Values estimated by a neural network for materials that may not exist (not calculations):

crystal & space group & method & result \\
\hline
Mo1 O6 Sc1 U1 & P$\bar{3}$1c, #163 & ML-r²SCAN+U & magnon bandwidth W 18.2 meV \\
H6 Mg1 Na1 Rh1 & F$\bar{4}$3m, #216 & ML-r2SCAN & E$_{coh}$ 2.87 eV per atom \\